Estimates for ideal, clean interfaces

LaPd3(100) on YbIn(110) | estimated r2SCAN+rVV10 | work of separation: 3.3 J/m²
LiBr(100) on Ba2ZrS4(001) | estimated r2SCAN+rVV10 | work of separation: 0.4 J/m²